Estimated by a model fitted to DFT

3C-SiC, O on the Si sublattice as a nearest neighbour of Co at a site normally held by Si by ML-predicted HSE06 → binding energy of the complex formed via Co_Si(0) + O_Si(+1) → Co_Si–O_Si(+1) 0.95 eV
monoclinic HfO2, interstitial K in the first coordination shell of a single F atom replacing O by ML-predicted HSE06 (remark: shallow levels aren't counted) → thermodynamic 0/-2 level above the valence band 5.61 eV
α-Al2O3 (R-3c), C_O-Nb_Al pair by ML-estimated HSE06 → energy gain upon C_O(-1) + Nb_Al(0) → C_O–Nb_Al(-1) 1.91 eV
Si (Fd-3m), W_Si with a neighbouring V_Si carrying total charge +1, diamond-cubic by ML-estimated r2SCAN → rate-limiting migration barrier 1.96 eV
β-Ga2O3, F_O-Li_i complex by ML-estimated HSE06 → neutral binding energy -0.39 eV